Surrogate-model predictions

formula & method & remark & result \\
\hline
P21/c Pd7Se2(001) on I41/amd TiO2(112) & ML-r²SCAN+rVV10 & this method failed a lab check: work of separation & interface separation energy 0.82 J/m^2 \\
film of R$\bar{3}$m PtTe(0001) on R$\bar{3}$m Sr$_2$NBr(0001) & ML-r²SCAN+rVV10 & this method failed a lab check: work of separation & interface separation energy 0.26 J/m^2 \\
R-3m RbNdO2(0001) on P-3m1 MgO2H2(0001) & ML-r²SCAN+rVV10 & - & interface separation energy 0.2 J/m^2 \\
film of P6$_3$/mmc MoS$_2$(0001) on R$\bar{3}$m KHoS$_2$(0001) & ML-r²SCAN+rVV10 & - & interface separation energy 0.25 J/m^2 \\
film of Fd$\bar{3}$m Ge(110) on Pca2$_1$ CoAsS(120) & ML-r²SCAN+rVV10 & - & interface separation energy 1.27 J/m^2 \\
film of P4$_1$2$_1$2 TeO$_2$(110) on Pnma YF$_3$(101) & ML-r²SCAN+rVV10 & - & interface separation energy 0.41 J/m^2 \\
film of P6$_3$/mmc Lu(0001) on Pbam Y$_4$C$_5$(010) & ML-r²SCAN+rVV10 & - & interface separation energy 3.3 J/m^2 \\
film of P6/mmm MgB$_2$(10$\bar{1}$0) on P4$_2$/nmc HfO$_2$(100) & ML-r²SCAN+rVV10 & this method failed a lab check: work of separation & interface separation energy 2.32 J/m^2 \\
Cmmm Nb5B6(010) on Fd-3m LaNi2(100) & ML-r²SCAN+rVV10 & - & interface separation energy 3.64 J/m^2 \\
film of R$\bar{3}$m Y$_2$C(0001) on P$\bar{3}$m1 Hf$_2$N$_2$S(01$\bar{1}$1) & ML-r²SCAN+rVV10 & this method failed a lab check: work of separation & interface separation energy 1.95 J/m^2 \\
Fm-3m Al(110) on Fm-3m CaF2(110) & ML-r²SCAN+rVV10 & this method failed a lab check: work of separation & interface separation energy 0.6 J/m^2 \\
film of P6/mmm HfB$_2$(0001) on Pa$\bar{3}$ PdAs$_2$(111) & ML-r²SCAN+rVV10 & - & interface separation energy 3.82 J/m^2 \\
film of Immm Nb$_3$B$_4$(001) on R$\bar{3}$m B$_6$As(0001) & ML-r²SCAN+rVV10 & this method failed a lab check: work of separation & interface separation energy 3.92 J/m^2 \\
film of F$\bar{4}$3m BeTe(111)B on Fm$\bar{3}$m CaF$_2$(111) & ML-r²SCAN+rVV10 & - & interface separation energy 0.61 J/m^2 \\
AgMg(110) on top of Pd-terminated PdCoO$_2$(0001) (delafossite structure) & ML-r²SCAN+rVV10 & this method has passed no lab check, and failed one on pairs that react & work of interfacial separation per unit area 3.82 J/m^2 \\
film of Pbcn Mo$_2$C(101) on R3m KNO$_3$(11$\bar{2}$0) & ML-r²SCAN+rVV10 & this method failed a lab check: work of separation & interface separation energy 1.29 J/m^2 \\